Approximate values: calculated results with some random noise added.

Density functional theory with approximate DFT (r2SCAN) puts the migration energy barrier along the [0 1 0] direction for diffusion of the N_{O}-V_{O} complex in ZrO2 (P2_1/c, monoclinic, q=-1) at 2.7 eV.
Using approximate DFT (r2SCAN), we find that the maximum E_saddle among steps that move the dopant for diffusion of the Zn_{Ru}-V_{Ru} complex in Ru is about 0.87 eV.
With approximate DFT (r2SCAN), the maximum E_saddle among steps that move the dopant for diffusion of the Zn_{Ga}-V_{Ga} complex in GaP (q=-4) (remark: The guest and the vacancy have formal charges of one sign, so they may repel, and be kept together only by the definition) is about 1.96 eV.
For a system consisting of As substituting for Si in atomic plane 3 of the interface between amorphous Ti0.50(Si,Ge)0.50 and Si0.5Ge0.5 (site 1, coordinated by 3 Ge and 1 Si, sample 7), the approximate HSE06 + spin-orbit coupling segregation energy with respect to a bulk site is -0.60 eV.
For a WSTe/Mo0.25W0.75Se2 van der Waals heterostructure, the band offset CBM(WSTe) − CBM(Mo0.25W0.75Se2) at the approximate r2SCAN+rVV10 with HSE06 band edges level of theory is about 0.41 eV.
The predicted 3D migration energy E_m (upper bound) for bromine diffusing interstitially in SiO2 (P3_221, α-quartz, q=+1), using approximate DFT (r2SCAN), is about 2.11 eV.
Density functional theory with approximate DFT (r2SCAN) puts the site energy when replacing aluminum in the second atomic layer of Al0.25Ga0.75As, with the main interface site taken as zero for Sc in place of Al or Ga at the interface of Al0.25Ga0.75As on GaAs(001) (1.56×10¹⁴ per cm²) at 0.0 eV.
Turning to diffusion of the C_{N}-V_{N} complex in Si2N2O (Cmc2_1, orthorhombic, q=0), the approximate hybrid DFT (HSE06) migration energy barrier along the [0 0 1] direction amounts to 5.88 eV.
The approximate PBE0 result for the charge-state transition level (+/0) referenced to the VBM of a defect pair of a hafnium dopant on an aluminum site and a chlorine dopant on an oxygen site in alpha-Al2O3 (R-3c) (remark: Cl_O–Hf_Al(0) has rearranged away from the named sites; the host may rearrange around Cl_O–Hf_Al(0)) is about 6.38 eV.
For reference, the approximate DFT (r2SCAN) relative energy of the most stable configuration found at 4.47 Å separation (q = 0, closest pair set to zero) for a defect pair of a niobium dopant on a zirconium site and a nitrogen dopant on an oxygen site in baddeleyite (ZrO2) is about 0.23 eV.
The approximate PBE0 functional places the charge-state transition level (0/−) referenced to the VBM for a defect pair of a zinc dopant on a gallium site and an aluminum dopant on a gallium site in monoclinic Ga2O3 at 1.21 eV.
For the binding energy of the complex (positive if bound) for neutral pair from neutral constituents of a defect pair of an antimony dopant on a tin site and an aluminum dopant on a tin site in rutile SnO2, approximate hybrid DFT (HSE06) yields about 2.34 eV.
